Rough figures, taken from calculations and perturbed at random

4H-silicon carbide, Mg replacing Si next to a vacancy on the C sublattice (MgSi–VC) by approximate HSE06 => binding energy (positive if they attract) (Fermi level at mid-gap) 2.96 eV